Estimates for ideal, clean interfaces

I4/mcm Co2B(110) on Fm-3m VN(100) / ML-r2SCAN+rVV10 / interface separation energy 3.33 J m-2
Cmcm BaPd(010) on R-3m RbLaO2(0001) / ML-r2SCAN+rVV10 (remark: this method failed a lab check: work of separation) / interface separation energy 0.16 J m-2